1. Hf2Pd9In in P4/mmm, neutral Hf vacancy, Hf-rich: ML-r²SCAN ΔEf 4.72 eV
2. Ca-Rh-Cu compound CaRhCu in Imma, neutral rhodium monovacancy (V_{Rh}), in the rhodium-rich limit: ML-r²SCAN ΔEf 1.58 eV
3. calcium cadmium molybdenum silicide CaCdMoSi2 in I-4m2, neutral molybdenum monovacancy (V_{Mo}), in the molybdenum-rich limit: ML-r²SCAN ΔEf 1.20 eV
4. rhenium aluminum silicide ReAlSi in I4mm, neutral silicon monovacancy (V_{Si}), in the silicon-rich limit: ML-r2SCAN+rVV10 ΔEf 3.37 eV
5. AsCuO4Tl in C2/c, neutral thallium monovacancy (V_{Tl}), in the thallium-rich limit: ML-r²SCAN ΔEf 2.91 eV
6. niobium indium cobalt nitride Nb9In3CoN4 in Cmcm, neutral nitrogen monovacancy (V_{N}), in the nitrogen-rich limit: ML-r²SCAN ΔEf 2.93 eV
7. yttrium tantalum oxide Y11Ta5O28 in C2/m, neutral oxygen monovacancy (V_{O}), in the oxygen-rich limit: ML-r²SCAN ΔEf 6.06 eV
8. WSeS in P-3m1, neutral W vacancy, W-rich: ML-r2SCAN+rVV10 ΔEf 6.10 eV
9. lanthanum bismuth sulfide LaBi3S6 in P21/m, neutral bismuth monovacancy (V_{Bi}), in the bismuth-rich limit: ML-r²SCAN ΔEf 3.01 eV
10. La4NiS10Sb2 in Pbcm, neutral nickel monovacancy (V_{Ni}), in the nickel-rich limit: ML-r²SCAN ΔEf 0.93 eV
11. yttrium scandium nitride YScN in P4/mmm, neutral nitrogen monovacancy (V_{N}), in the nitrogen-rich limit: ML-r²SCAN ΔEf 4.57 eV
12. BaCa4Ge2N6 in C2/m, neutral N vacancy, N-rich: ML-r²SCAN ΔEf 2.19 eV
13. BaCo2Si2 in I4/mmm, neutral Co vacancy, Co-rich: ML-r²SCAN ΔEf 1.61 eV
14. barium iridium oxide Ba2IrO4 in I4/mmm, neutral oxygen monovacancy (V_{O}), in the oxygen-rich limit: ML-r²SCAN ΔEf 3.14 eV
15. Sr2Sc2Tc2OF2 in I4/mmm, neutral Tc vacancy, Tc-rich: ML-r²SCAN ΔEf 1.11 eV
16. Hf-Pt-Ga compound HfPt2Ga2 in Pmmn, neutral hafnium monovacancy (V_{Hf}), in the hafnium-rich limit: ML-r²SCAN ΔEf 3.31 eV